Approximate values: calculated results with some random noise added.

In approximate r²SCAN, the metastable (5+/6+) defect level above the top of the valence band associated with the carbon–fluorine complex (C_O–F_O) in ferroelectric orthorhombic HfO2 (remark: the host may rearrange around C_O–F_O(+5); C_O–F_O(+5) may not be converged) is about 0.6 eV.
Entry for Mo alloyed with P (T = 600 K): approximate r²SCAN lowest site segregation energy ΔE_seg = about -2.20 eV.
The predicted E_b (S_O[0] + V_Zn[0] -> (S_O–V_Zn)[0], energy cost of separating the pair) for the sulfur–vacancy complex (S_O–V_Zn) in B4 ZnO (remark: S_O–v_Zn can rearrange into a lower defect), using approximate PBE0, is about 2.3 eV.
When the carbon–carbon complex (C_N–C_N) in β-Si3N4 is treated with approximate HSE, the metastable acceptor ionization energy (1-/0) is about 4.32 eV.
We consider Si on B's site next to interstitial H in h-BN (P63/mmc), for which the approximate HSE metastable (1+/2+) defect level below the bottom of the conduction band is 2.68 eV.
Question: For Li in Ta at 650 K, what is the lowest site segregation energy ΔE_seg in approximate r²SCAN? Answer: about -0.79 eV.
System: the Ga dopant occupying Si site 1 in layer 3 of an amorphous Ti0.50(Si,Ge)0.50 contact to Si0.5Ge0.5 (2 Ge and 2 Si nearest neighbors, sample 2); functional: approximate r2SCAN (Ansatz, unrelaxed); energy change on segregation from the bulk: -0.73 eV.
With the approximate r²SCAN functional, the migration energy in the (0 0 1) plane for migration of the nitrogen interstitial in hcp Co (P6_3/mmc) works out to about 1.4 eV.
